Estimated by a model fitted to DFT

crystal; functional; remark; work of separation [J/m^2]
tetragonal TiGa3 (112)/trigonal BaMg2P2 (0001); ML-r²SCAN+rVV10; this method failed a lab check: work of separation; 1.19
Fm-3m SrCl2(111) on R-3m Ca2PI(0001); ML-r²SCAN+rVV10; -; 0.19
face-centered cubic Pt (110)/cubic LuRh2 (110); ML-r²SCAN+rVV10; -; 4.44
P63/mmc Ti3Al(10-10) on P63/mmc MoS2(0001); ML-r²SCAN+rVV10; this method failed a lab check: work of separation; 1.95
hexagonal WN (10-12)/PuBr3-type DyCl3 (010); ML-r²SCAN+rVV10; this method failed a lab check: work of separation; 0.88
pyrite-type PdAs2 (110)/α-Ge3N4 (10-10); ML-r²SCAN+rVV10; this method failed a lab check: work of separation; 2.04
trigonal Ti6O (0001)/orthorhombic Ru4Si3 (010); ML-r²SCAN+rVV10; -; 5.15
Cr (110) on RuO2 (100); ML-r²SCAN+rVV10; this method has passed no lab check, and failed one on pairs that react; 4.41
orthorhombic PtGe2 (010)/hexagonal Hf2S (10-12); ML-r²SCAN+rVV10; -; 3.15
Im-3m Li(110) on C2/m NbAs2(20-1); ML-r²SCAN+rVV10; -; 2.27
rhombohedral RbTbSe2 (10-11)/cubic ZnSe (110); ML-r²SCAN+rVV10; -; 0.26
I4/mmm TiAl3(001) on I4/mmm ZrH2(112); ML-r²SCAN+rVV10; -; 2.47
α-NdB3O6 (10-1)/cubic MgAl2O4 (100); ML-r²SCAN+rVV10; -; 1.61
tetragonal WSi2 (110)/body-centered cubic K (100); ML-r²SCAN+rVV10; -; 1.2
face-centered cubic Au (111)/monoclinic TaAs2 (10-1); ML-r²SCAN+rVV10; -; 1.43
cubic AlAs (100)/hexagonal CuScO2 (11-22); ML-r²SCAN+rVV10; -; 2.65
Fm-3m AgCl(100) on P63mc MgTe(10-10); ML-r²SCAN+rVV10; -; 0.72
orthorhombic CoAsS (010)/tetragonal ZnGa2Se4 (100); ML-r²SCAN+rVV10; -; 0.51
Ni (111) on rock salt-type TaN (110); ML-r²SCAN+rVV10; this method has passed no lab check, and failed one on pairs that react; 3.95
cubic Cu3NbSe4 (110)/cubic CuBr (110); ML-r²SCAN+rVV10; -; 0.51
Os (0001) on IrO2 (100); ML-r²SCAN+rVV10; this method has passed no lab check, and failed one on pairs that react; 3.24
I41/amd Sn(110) on I4/mcm Ta2Ni(110); ML-r²SCAN+rVV10; -; 3.28
monoclinic CuAl (11-2)/CsCl-type YAg (110); ML-r²SCAN+rVV10; -; 2.6
orthorhombic LaRh (111)/face-centered cubic Rh (100); ML-r²SCAN+rVV10; -; 3.67